crystal & space group & theory & remark & result \\
\hline
amorphous In38Sn37Ga21Si4 oxide & - & ML-r²SCAN+rVV10 & a learned potential made the glass & density 6.32 g/cm³ \\
Ba12Mg2Ta6GaBO32 & Pbam & ML-r²SCANh & - & static dielectric constant 25.2 \\
PdSe₂ & #164 & ML-r2SCAN meta-GGA & - & formation energy -0.30 eV per atom \\
orthorhombic Ca₂Sn(001)/monoclinic HgCdO₂(010) interface & - & ML-r²SCAN+rVV10 with HSE06 band edges & - & valence offset (film less substrate) 2.24 eV \\